Estimates from a network trained on simulations for known or invented materials

ML-r²SCAN run on BiHfS2Ti2 (space group P63/mmc, #194), (0001) face finished: WF = 4.6 eV
ML-r²SCAN run on MoCr2Al8 (space group C2/m), (31-2) surface finished: WF = 4.4 eV
ML-r²SCAN run on Ga2Mg2MnZn (space group Cmcm, #63), (131) face finished: WF = 4.0 eV
ML-r²SCAN run on zirconium digermanide (space group Pmmn, #59), (001) face finished: WF = 4.5 eV